Machine-learned estimates follow: all values approximate what the named method would give, and none is a calculation or measurement. Some random noise has been added.

Density functional theory with ML-predicted r2SCAN meta-GGA puts the energy of segregation (dopant at the optimal interface site minus dopant in the semiconductor) for the Os/Si (100) interface with a single Ga atom replacing Si (remark: an idealized interface) at -0.7 eV.
Method: ML-predicted r2SCAN meta-GGA; property: work of separation; structure: Sb (0001)/LaPO4 (010) with S at a coverage of 0.88 ML between film and substrate (remark: not checked against measurements); value: about 0.17 J m-2.
Turning to the Pd (111)/rutile-type TiO2 (101) boundary decorated with a sheet density of 6.0e14 Mg atoms per cm² (remark: this method failed a lab check: a work of adhesion's change between two substrates), the ML-predicted r2SCAN+rVV10 interfacial work of separation amounts to 2.2 J m-2.
Result for BaO-terminated BaZrO3 (001) covered first with an amount of B equivalent to 0.15 ML and then with Cu (111) (remark: this method failed a lab check: a work of adhesion's change between two substrates), ML-predicted r2SCAN+rVV10 level, relaxed separation work (lower of the values for leaving the impurity on the film or on the substrate): 1.6 J m-2.
